Estimates, from a fitted model

# ML-estimated volume per atom [Å³ per atom]; ML-estimated thermal conductivity k [W/(cm K)]; ML-estimated formation enthalpy per atom [eV/atom]; ML-estimated volume modulus [GPa]; ML-estimated polycrystalline Young's modulus [GPa]
Ca2HCoP2Se9: 23.4, 0.0104, -0.75, 34, 39.1
ZrP2C4I2Cl2O6: 22.7, 0.0221, -1.3, 12, 18.9
Pd3YB2: 13.45, 0.245, -0.60, 180, 193
Bi3Nd4: 31.0, 0.0188, -1.0, 60, 76
TbNiSi: 17.20, 0.113, -0.8, 110, 154
Cs2CaSbS4F: 29.5, 0.0061, -1.6, 21, 29.3
CuH6O4Cl2N6: 11.48, 0.0201, -0.29, 17, 23.3
InRb5Te4: 43.5, 0.0069, -1.1, 14, 15.9
TbCsSe2 (P21/c): 32.5, 0.0153, -2.0, 38, 56
Ag5YSr2O6: 15.78, 0.0104, -1.7, 90, 85
CaH6Eu2F2: 12.52, 0.0301, -1.6, 38, 66
BaFe2S4O12: 13.73, 0.0224, -1.8, 46, 64
Y2BaSe4: 28.4, 0.0153, -2.2, 55, 70
WNiDyKO6: 12.22, 0.0232, -2.5, 140, 171
La2Mg2W3N8: 12.55, 0.097, -1.1, 190, 267
Cl4O4S (P21/c): 20.9, 0.0121, -0.50, 7.7, 10.9